Machine-learning estimates, not calculations

baddeleyite-type HfO2, F in place of one O atom paired with a Mn interstitial by ML-predicted HSE06 => binding energy (positive if they attract) (F_O(+1) + Mn_i(0) → F_O–Mn_i(+1)) 0.14 eV